Predictions of a model fitted to DFT

ML-r²SCAN gives orthorhombic CaAuO2 [Cmce, #64] (remark: without LO-TO splitting) a maximum zone-center phonon frequency (no LO-TO splitting) of 601 1/cm.
ML-r2SCAN+rVV10 predicts that tetragonal Rb2SnCl2F2 [I4/mmm, #139] (remark: without LO-TO splitting) has a maximum zone-center phonon frequency (no LO-TO splitting) of 294 1/cm.
ML-r2SCAN+U gives orthorhombic BiGaO3 [Aea2, #41] (remark: without LO-TO splitting) a maximum zone-center phonon frequency (no LO-TO splitting) of 707 1/cm.
ML-r²SCAN gives rhombohedral Al6Ge5 [R-3c, #167] (remark: without LO-TO splitting) a maximum zone-center phonon frequency (no LO-TO splitting) of 361 1/cm.
ML-r²SCAN predicts that AlNb3 [Fm-3m] (remark: without LO-TO splitting) has a maximum zone-center phonon frequency (no LO-TO splitting) of 284 1/cm.
ML-r²SCAN gives orthorhombic Y2ScN3 [Pnma, #62] (remark: without LO-TO splitting) a maximum zone-center phonon frequency (no LO-TO splitting) of 625 1/cm.
ML-r²SCAN gives monoclinic CaDyScSe4 [P2/m, #10] (remark: without LO-TO splitting) a maximum zone-center phonon frequency (no LO-TO splitting) of 259 1/cm.
ML-r2SCAN+rVV10 gives Zn4Te3S [Pmm2] (remark: without LO-TO splitting) a maximum zone-center phonon frequency (no LO-TO splitting) of 283 1/cm.
ML-r²SCAN predicts that CaAlNiH4 [P213] (remark: without LO-TO splitting) has a maximum zone-center phonon frequency (no LO-TO splitting) of 1761 1/cm.
ML-r2SCAN+U gives trigonal Pd2TiO6 [P-31m, #162] (remark: without LO-TO splitting) a maximum zone-center phonon frequency (no LO-TO splitting) of 685 1/cm.
ML-r2SCAN+rVV10 gives RbTl2HgBr5 [I4/mcm] (remark: without LO-TO splitting) a maximum zone-center phonon frequency (no LO-TO splitting) of 191 1/cm.
ML-r2SCAN+U predicts that Zn2FeCl6 [P42/mnm] (remark: without LO-TO splitting) has a maximum zone-center phonon frequency (no LO-TO splitting) of 308 1/cm.
ML-r²SCAN gives cubic ZnSi4Au3 [P213, #198] (remark: without LO-TO splitting) a maximum zone-center phonon frequency (no LO-TO splitting) of 405 1/cm.
ML-r²SCAN predicts that hexagonal K6CoS4 [P63mc, #186] (remark: without LO-TO splitting) has a maximum zone-center phonon frequency (no LO-TO splitting) of 272 1/cm.
ML-r2SCAN+rVV10 predicts that Sn2WO5 [P21/c] (remark: without LO-TO splitting) has a maximum zone-center phonon frequency (no LO-TO splitting) of 924 1/cm.
ML-r2SCAN+U predicts that CrMoF6 [R-3] (remark: without LO-TO splitting) has a maximum zone-center phonon frequency (no LO-TO splitting) of 621 1/cm.